Machine-learned estimates follow: all values approximate what the named method would give, and none is a calculation or measurement. Some random noise has been added.

For germanium containing one Se atom in place of a host Ge atom and the Pt_i defect as nearest neighbours, the pair binding strength (energy by which the neutral pair lies below its separate neutral constituents) expected from ML-HSE06 is 1.1 eV.
Note on the 1NN complex of the Ag_Si substitutional defect with Sc substituting for Ge in SiGe, ordered as zinc blende (the real alloy is random) (remark: all defects neutral): binding energy with ML-HSE06 is 2.0 eV.
In the case of the first-neighbour pair formed by Ca occupying one Si site and Sn at a site normally held by Si in Si (Fd-3m), the pair binding energy (energy of the isolated neutral defects minus that of the neutral pair) from ML-HSE06 is 0.52 eV.
The attachment energy (one extra neutral interstitial joining a neutral cluster, positive if bound) that ML-HSE06 assigns to one Ti atom in an interstitial position bound to the dopant-decorated vacancy Ga2V in Ge is 2.8 eV.
